Estimated by a model fitted to DFT

According to estimated HSE, a defect pair of a substitutional Be atom and the Fe interstitial (Be_C–Feᵢ) in cubic diamond (carbon) has a complex binding energy (Fermi energy at the conduction band edge, energy cost of separating the pair) of 1.6 eV.
According to ML-predicted HSE, a defect pair of Lu substituting for Be and Re substituting for Be (Lu_Be–Re_Be) in wurtzite beryllium monoxide has a complex binding energy (neutral defects, energy cost of separating the pair) of 2.6 eV.
At the surrogate HSE level, Hf on Al's site next to W on Al's site in θ-Al2O3 (C2/m) shows a complex binding energy (Hf_Al⁺¹ + W_Al⁺² → (Hf_Al–W_Al)⁺³, energy cost of separating the pair) of -0.85 eV.
According to surrogate HSE, a defect pair of La substituting for Si and an O-on-Si antisite (La_Si–O_Si) in zircon (ZrSiO₄) has a complex binding energy (La_Si⁻¹ + O_Si⁺¹ → (La_Si–O_Si)⁰, energy cost of separating the pair) of 1.41 eV.
At the ML-HSE level, a defect pair of the Cr interstitial and the N interstitial (Crᵢ–Nᵢ) in alpha-quartz silicon(IV) oxide (P3₂21, #154) shows a complex binding energy (Crᵢ⁰ + Nᵢ⁻¹ → (Crᵢ–Nᵢ)⁻¹, energy cost of separating the pair) of 0.98 eV.
At the ML-HSE level, I on O's site next to interstitial Ni in beta-Ga2O3 (C2/m) shows a complex binding energy (neutral defects, energy cost of separating the pair) of 0.19 eV.
According to surrogate HSE, As on Ga's site next to Ge on Ga's site in wurtzite GaN (P63mc) has a complex binding energy (As_Ga⁰ + Ge_Ga⁺¹ → (As_Ga–Ge_Ga)⁺¹, energy cost of separating the pair) of 0.14 eV.
According to ML-HSE, a defect pair of As substituting for C and the Na interstitial (As_C–Naᵢ) in 4H-carborundum has a complex binding energy (Fermi energy at the valence band edge, energy cost of separating the pair) of -0.28 eV.
According to ML-estimated HSE, a defect pair of the O vacancy and the F interstitial (V_O–Fᵢ) in monoclinic hafnium zirconate (HfZrO₄) (Pc, #7) (an ordered alloy) has a complex binding energy (neutral defects, energy cost of separating the pair) of 3.75 eV.
At the ML-HSE level, Y on Sr's site next to interstitial K in tetragonal SrTiO3 (I4/mcm) shows a complex binding energy (Fermi level at the host's own trapped hole's level, energy cost of separating the pair) of -0.09 eV.
According to surrogate HSE, a defect pair of Ag substituting for Ti and Ca substituting for Ti (Ag_Ti–Ca_Ti) in anatase (titanium(IV) oxide) has a complex binding energy (neutral defects, energy cost of separating the pair) of 0.66 eV.
At the estimated HSE level, a defect pair of Ge substituting for Zn and Ta substituting for Zn (Ge_Zn–Ta_Zn) in zinc monoselenide (ZnSe) shows a complex binding energy (Ge_Zn⁰ + Ta_Zn⁰ → (Ge_Zn–Ta_Zn)⁰, energy cost of separating the pair) of 0.31 eV.
According to estimated HSE, a defect pair of P substituting for Si and Sc substituting for Ge (P_Si–Sc_Ge) in zinc-blende SiGe (an ordered alloy) has a complex binding energy (P_Si⁺¹ + Sc_Ge⁻¹ → (P_Si–Sc_Ge)⁰, energy cost of separating the pair) of 0.86 eV.
At the ML-predicted HSE level, a defect pair of the Cr interstitial and the vanadium interstitial in elemental silicon (Si) shows a complex binding energy (Crᵢ⁰ + vanadiumᵢ⁰ → (Crᵢ–vanadiumᵢ)⁰, energy cost of separating the pair) of 1.11 eV.
According to surrogate HSE, Cu on Hf's site next to N on O's site in monoclinic HfO2 (P21/c) has a complex binding energy (Cu_Hf⁻² + N_O⁻¹ → (Cu_Hf–N_O)⁻³, energy cost of separating the pair) of -0.16 eV.
According to ML-predicted HSE, a defect pair of Ag substituting for Al and Sr substituting for Al (Ag_Al–Sr_Al) in aluminium arsenide (AlAs) has a complex binding energy (neutral defects, energy cost of separating the pair) of 0.42 eV.